Crystal	Symmetry	Case	Method	Remark	Result
Ti0.64Bi0.24W0.12O2 glass	-	-	ML-DFT-r2SCAN	a learned potential made the glass	static dielectric constant 29.3
perovskite GdScO3(100) on pyrite-type CuS2(110)	-	-	ML-r2SCAN+rVV10	this method failed a lab check	work of separation W_sep 0.97 J/m2
Pa2Ni4AsN2	P-4m2	-	ML-DFT-r2SCAN	-	formation energy from the elements -0.95 eV/atom
Rh3GaThY2	No. 6	neutral Ga monovacancy, gallium chemical potential at its upper limit	ML-DFT-r2SCAN	-	ΔEf 2.18 eV
SiLaOxNy glass (Si:La = 62:38, O:N = 78:22)	-	-	ML-DFT-r2SCAN	a learned potential made the glass	estimated electronic band gap taking tail states into account 3.48 eV
Cd0.75Mg0.25Se/AlSb on InSb(110)	-	-	ML-HSE06 + SOC	this method failed a lab check	CBO (AlSb relative to Cd0.75Mg0.25Se) 1.07 eV
ordered Mg0.125Cd0.875Te2	No. 81	-	ML-r2SCAN+rVV10	-	hole effective mass 0.92 mₑ
ZrO2 with a Zr3Tl overlayer	-	-	ML-DFT-r2SCAN	a learned potential made the glass; this method failed a lab check	metal gate effective work function 3.71 eV
PtNi2Se4	No. 2	-	ML-DFT-r2SCAN	-	formation energy from the elements -0.34 eV/atom
Sr2SiO4	P-3m1	neutral O vacancy, O-rich	ML-DFT-r2SCAN	-	ΔEf 5.99 eV
Sb impurity in Ti at T = 500 K	-	-	ML-DFT-r2SCAN	-	free energy of grain boundary segregation -0.32 eV
Au2MgF8	No. 124	-	ML-DFT-r2SCAN	-	shear modulus of elasticity 20.2 GPa
interface of PbZrxTi1−xO3 (x = 0.25) with PbHfO3, strained to Na0.5Ag0.5TaO3 (001)	-	-	an ML model of a dielectric-dependent hybrid + SOC	this method failed a lab check	VBO (PbZr0.25Ti0.75O3 relative to PbHfO3) 0.19 eV
PtSbPo	No. 193	-	ML-DFT-HSE06	-	estimated VBM–CBM gap 0.00 eV
PtCs2H6	No. 225	-	ML-DFT-r2SCAN	-	shear modulus of elasticity 5.3 GPa
1L-WSe2/HfTe2	-	-	ML-r2SCAN+rVV10 with HSE06 band edges	this method failed a lab check	electron Schottky barrier 1.35 eV
alpha-GaGeTe	-	neutral Te monovacancy, tellurium chemical potential at its upper limit	ML-r2SCAN+D4	-	ΔEf 2.71 eV
NbAlBa2O6	No. 225	-	ML-DFT-r2SCAN	-	shear modulus of elasticity 106 GPa
Pd(111) deposited on YPO4(100)	-	-	ML-r2SCAN+rVV10	this method failed a lab check	work of separation W_sep 0.86 J/m2
TiSc2SrS6	No. 14	S-site N	ML-DFT-HSE06	further charges may be stable	acceptor level (0/1-) above Ev 0.15 eV
SiTaOxNy glass (Si:Ta = 74:26, O:N = 88:12)	-	-	ML-DFT-r2SCAN	a learned potential made the glass	energy of formation per atom -2.64 eV/atom
Si0.81Ca0.19O1.81 glass	-	-	ML-DFT-r2SCAN	a learned potential made the glass	estimated electronic band gap taking tail states into account 4.48 eV
SnZn2Se4	No. 82	Sn-site Sb, optimal growth conditions for forming the defect	ML-r2SCAN+rVV10 with HSE06 band edges	further charges may be stable	defect formation energy E^f for a mid-gap Fermi level 0.76 eV
amorphous Al47Si43Y10 oxide	-	-	an ML model of a learned potential	-	ρ 2.80 g/cm3